I-42m Cu2CdGeSe4(001)/I4_1/a HfGeO4(001) heterointerface by ML-r²SCAN+rVV10 with HSE06 band edges -> band offset VBM(Cu2CdGeSe4) − VBM(HfGeO4) 4.07 eV
tetragonal Ba9In4N (space group I4/m) by ML-r²SCAN -> plasma energy 1.42 eV
IrTe2/single-layer α-In2Se3 (tetrahedral In down) by ML-r²SCAN+rVV10 with HSE06 band edges (remark: this method failed a lab check) -> barrier height ΦBn 0.96 eV
film of Fe(110) on olivine-structured BeAl2O4(100) by ML-r²SCAN+rVV10 with HSE06 band edges -> barrier height ΦBn 4.70 eV
TlCo3SbAuO10 (space group Pmm2) by ML-r²SCAN+rVV10 -> effective mass (holes) 3.5 m_0
Al5N4 (space group P3m1), (01-12) surface by ML-GGA-PBEsol -> E_vac − EF 3.30 eV
orthorhombic SnGaTe2(111) surface (space group Cmcm) by ML-r²SCAN+rVV10 -> E_vac − EF 4.40 eV
RhGe contact to c-BN(001) by ML-r²SCAN with HSE06 band edges (remark: this method failed a lab check) -> barrier height ΦBn 3.47 eV
body-centered cubic Nb, dilute H solute by ML-r²SCAN -> solution energy E_sol (elemental solute reference) -0.14 eV
monoclinic Na3CaMg2(PO4)3 (space group C2/c) by ML-r²SCAN+U (remark: without LO-TO splitting) -> top zone-centre optical mode 1144 cm⁻¹
Pr2SiO4Se (space group Pbcm) by ML-r²SCAN -> static dielectric constant 18.8
tetragonal TiTaMn2Sn2Ag2 (space group P-4m2) by ML-r²SCAN -> E_form -0.01 eV per atom
triclinic BaCa2Ti3O9 (space group P-1), Co_{Ca} defect, in the growth environment that most promotes this defect by ML-r²SCAN with HSE06 band edges (remark: further charges may be stable) -> ΔHf (EF = E_VBM + Eg/2) 0.86 eV
Ba2ZnSi2O7 (space group C2/c), B on Si's site by ML-HSE (remark: further charges may be stable) -> (0/−1) defect level above the top of the valence band 1.46 eV
tetragonal ZnAl2Te4 (space group I-42m) by ML-r²SCAN -> average lattice thermal conductivity κL at 300 K without isotope scattering (Boltzmann transport equation, r2SCAN) 7.9 W/m·K
tetragonal BaCr4O8(PO4)2 (space group I-42m), K_{Ba} defect by ML-HSE (remark: further charges may be stable) -> (+1/0) defect level above the top of the valence band 0.33 eV